Every entry in this file is a machine-learned estimate of what the listed functional would return, not a calculated or measured result. Some random noise has been added.

The ML-estimated HSE06 functional places the binding energy of the added interstitial for a complex of one vacancy and three Ga on adjoining lattice sites in silicon with interstitial Zr attached (remark: all defects neutral) at about 1.8 eV.
What does ML-estimated HSE06 give for the binding energy (cost of moving the two defects far apart, all species neutral) of a defect pair in In0.5Ga0.5As, with In and Ga in alternate (001) planes (the real alloy is mostly random) with substitutional Be on the In site next to an interstitial H atom? 1.4 eV.
For NiAl(110) in contact with N-ended ε-Fe2N-type Ta2N(-12-11) across an interface containing N at 0.56 monolayer coverage (remark: this method has passed no lab check, and failed one on pairs that react), we find the ML-estimated r2SCAN+rVV10 relaxed film-substrate work of separation to be 2.4 J/m².
This section concerns a single Te atom replacing C immediately neighbouring an interstitial Ag atom in 3C-SiC, whose defect-pair binding energy (all species neutral, positive for attraction) in ML-estimated HSE06 is 0.34 eV.
The ML-estimated r2SCAN+rVV10 prediction for the relaxed adhesion energy (work per area to split the interface, minimized over which surface keeps the impurity) of the Bi(0001)/CoSi2(111) (fluorite structure) boundary decorated with H at a coverage of 1.43 ML (remark: this method has passed no lab check, and failed one on pairs that react) is 0.65 J/m².
System: an interface between CuS2 and Si(001) containing interstitial C (remark: an idealized interface); functional: ML-estimated r2SCAN; bulk-to-interface segregation energy: -0.98 eV.
For H occupying one Ge site in the first coordination shell of Ca on the Ge sublattice in germanium, the ML-estimated HSE06 complex binding energy (sum of the two neutral formation energies minus that of the neutral pair) is about 2.11 eV.
For the relaxed work of separation (impurity left on the energetically preferred surface) of the Cu(001)/ζ-Fe2N-type V2C(111) stack with F at a coverage of 0.64 ML between the layers (remark: not checked against measurements), ML-estimated r2SCAN yields 0.3 J/m².
